Machine-learning estimates, not calculations

At the ML-HSE06 level, Sc substituting for Mg next to an extra, interstitial H atom in periclase (MgO) (remark: shallow levels aren't counted) shows an energy of the +2/0 transition above the valence band top of 4.06 eV.